Machine-learning estimates, not calculations

crystal	theory	remark	ideal work of separation [J/m²]
I-42d CaGeN₂(100) with an I4/mmm KAgO(110) overlayer	estimated r2SCAN+rVV10	-	0.81
Be(0001) bonded to V-terminated V₃Si(111) (A15 type)	estimated r2SCAN+rVV10	this method has passed no lab check, and failed one on pairs that react	3.87